Estimates, from a fitted model

Table. ML-estimated phonon thermal conductivity [W/(m K)].
La0.89Fe3.2Ru0.8Sb12.02 = 1.46
ZnBe2Sb2 (space group #164) = 5.3
TaTe5Bi4Fe3 = 1.30
Ag3GeP7 = 1.74
Ti3Al5Nd = 8.1
Bi0.36Sb1.64Te3 = 1.05
HgTeSb2 = 0.73
Co4SmTe12 = 2.09
GaLuSi = 6.1
K2P3 = 1.28
Rb3Zn3Sb4Ag3 = 0.96
Pb0.73Sn0.27S = 0.74
La0.89Fe4Si0.601Sb11.419 = 1.47
GeSbS3 = 1.59
CrRbSiSe4 = 1.24
Ba7Mn6S14 = 1.29